Surrogate-model predictions

Formula, Space group, Case, Theory, Remark, Double acceptor level (-/2-) above E_v [eV]
monoclinic hafnium oxide, "P21/c, no. 14", W–Be defect pair (WHf–BeHf), ML-estimated hybrid DFT (HSE06), shallow levels aren't counted, 4.08